C<sub>15</sub>H<sub>12</sub>N<sub>2</sub>O<sub>2</sub> (0 1 0) surface [Cc] | ML-r²SCAN+rVV10 | ionization potential 5.2 eV
W<sub>3</sub>PbRb<sub>2</sub>O<sub>12</sub> [R-3m] | ML-r²SCAN | effective hole mass 2.7 m₀
Mo<sub>16</sub>ScHf<sub>7</sub> [I4/mmm] | ML-r²SCAN | elastic shear modulus 73 GPa
lanthanum gallate (100) (orthorhombic perovskite structure) with a zinc(0001) overlayer | ML-r²SCAN+rVV10 with HSE06 band edges | n-type Schottky barrier height 1.7 eV
TiC4H4O4·4H2O [P-1] | ML-HSE | electronic part of the relative permittivity (ε<sub>el</sub>) 2.6
CaSbAsO<sub>6</sub> [P-31c], point defect H<sub>i</sub> | ML-HSE (remark: further charges may be stable) | E(+/0) - E<sub>VBM</sub> 4.3 eV
NiNb<sub>3</sub> (1 0 3) surface [Immm] | ML-r²SCAN | work function Φ 4.1 eV
Ta2MoN5 [P21/c] | ML-HSE | estimated band gap 0.0 eV